These calculated values have been blurred a little, so none is exact

4H-SiC, complex of a N atom occupying a C site and an extra, interstitial H atom by approximate HSE06 -> energy lowering upon pairing, N_C(+1) + H_i(+1) → N_C–H_i(+2) -0.57 eV
InGaZnO4 (space group P2/m), 1NN complex of the Si-on-Ga substitution with an extra O atom between lattice sites, an ordered alloy by approximate HSE06 -> neutral complex dissociation energy 0.44 eV
θ-Al2O3, F on O's site next to interstitial H by approximate HSE06 -> energy released by the reaction F_O(+1) + H_i(+1) → F_O–H_i(+2) -1.12 eV
litharge-type SnO, V_Sn-H_i complex by approximate HSE06 -> binding energy of the neutral pair 3.07 eV
rutile GeO2, nitrogen at an oxygen site beside aluminum at a germanium site by approximate HSE06 -> binding energy (positive if they attract) (between neutral defects) -0.08 eV
A-La2O3, hafnium substituting for lanthanum next to a vacancy on the lanthanum site by approximate HSE06 (remark: the host may rearrange around v_La(-1)) -> complex binding energy, Hf_La(+1) + v_La(-1) → Hf_La–v_La(0) 1.09 eV
beta-Ga2O3 (space group C2/m), Al on Ga's site next to a vacancy of O by approximate HSE06 (remark: Al_Ga–v_O(+2) has rearranged away from the named sites) -> binding energy associated with Al_Ga(0) + v_O(+2) → Al_Ga–v_O(+2) 0.18 eV
bixbyite In2O3, Al_In-Zn_In complex by approximate HSE06 -> binding energy of the -1 complex -0.08 eV
In0.5Ga0.5As, with In and Ga in alternate (001) planes (the real alloy is mostly random), Be on Ga's site next to Be on Ga's site by approximate HSE06 (remark: Be_Ga–Be_Ga(-2) can rearrange into a lower defect) -> complex binding energy with E_F at the conduction band's bottom -0.76 eV
baddeleyite-type HfO2, Sc on Hf's site next to W on Hf's site by approximate HSE06 -> energy gain upon Sc_Hf(-1) + W_Hf(0) → Sc_Hf–W_Hf(-1) 0.16 eV
rhombohedral LaAlO3 (space group R-3c), nearest-neighbor pair of N on the O site and Hf replacing an Al atom by approximate HSE06 (remark: Hf_Al–N_O(+5) is lower with its parts further apart; Hf_Al–N_O(+5) may not be converged) -> association energy for Hf_Al(+1) + N_O(+4) → Hf_Al–N_O(+5) -0.98 eV
α-quartz SiO2 (space group P3221), Si monovacancy and Li at an interstitial site side by side by approximate HSE06 (remark: v_Si(-3) may not be converged) -> energy released by the reaction v_Si(-3) + Li_i(+1) → v_Si–Li_i(-2) 5.36 eV
zinc-blende InP (space group F-43m), In vacancy immediately neighbouring Be occupying one In site by approximate HSE06 (remark: Be_In–v_In(0) can rearrange into a lower defect; the host may rearrange around Be_In–v_In(0); Be_In–v_In can rearrange into a lower defect; v_In(0) can rearrange into a lower defect; the host may rearrange around v_In(0); v_In can rearrange into a lower defect) -> binding energy of the complex formed via Be_In(-1) + v_In(0) + h⁺ → Be_In–v_In(0) 1.91 eV
wurtzite ZnO, single Cu atom replacing Zn immediately neighbouring Si occupying one Zn site by approximate HSE06 -> complex binding energy with E_F at mid-gap 0.41 eV
hafnon (HfSiO4), V_O vacancy next to a H_i interstitial by approximate HSE06 -> binding energy (positive if they attract) (between neutral defects) 2.23 eV
CaF2 (space group Fm-3m), vacancy of Ca next to a vacancy of Ca by approximate HSE06 (remark: the host may rearrange around v_Ca–v_Ca(-1); the host may rearrange around v_Ca(0)) -> reaction energy gain for v_Ca(-1) + v_Ca(0) → v_Ca–v_Ca(-1) 1.1 eV
bulk 2H-MoS2, O occupying one S site and Cl substituting for S on neighbouring sites by approximate HSE06 -> binding energy (positive if they attract) (Cl_S(0) + O_S(0) → Cl_S–O_S(0)) 0.18 eV
zinc-blende ZnS, Zn monovacancy and Al at a site normally held by Zn on neighbouring sites by approximate HSE06 (remark: the host may rearrange around Al_Zn–v_Zn(+1)) -> binding energy (attraction positive) for Al_Zn(+1) + v_Zn(0) → Al_Zn–v_Zn(+1) 0.31 eV
HfZrO4 (space group Pc), N_O substitutional defect and Si at a site normally held by Hf on neighbouring sites, an ordered alloy by approximate HSE06 (remark: N_O–Si_Hf(+7) may not be converged; the host may rearrange around N_O(+5); N_O(+5) may not be converged) -> binding energy of the pair in charge state +7 3.28 eV
SiGe, ordered as zinc blende (the real alloy is random), single F interstitial directly beside the O_i defect by approximate HSE06 (remark: F_i can rearrange into a lower defect) -> complex binding energy with E_F at mid-gap 0.25 eV
monoclinic ZrO2, Ga_Zr-Mg_Zr complex by approximate HSE06 -> binding energy for E_F pinned at the conduction band's bottom -0.49 eV
wurtzite GaN, complex of Li at a Ga site and Sc replacing a Ga atom by approximate HSE06 -> binding energy (positive if they attract) (Li_Ga(-1) + Sc_Ga(0) → Li_Ga–Sc_Ga(-1)) -0.54 eV
cubic diamond (C), C atom at an interstitial site beside substitutional Sn on the C sublattice by approximate HSE06 (remark: Sn_C–C_i(-1) may not be converged) -> energy gain upon Sn_C(0) + C_i(-1) → Sn_C–C_i(-1) 2.96 eV
zinc-blende CdTe (space group F-43m), As substituting for Te as a nearest neighbour of the Ga-on-Cd substitution by approximate HSE06 -> neutral-state association energy 2.35 eV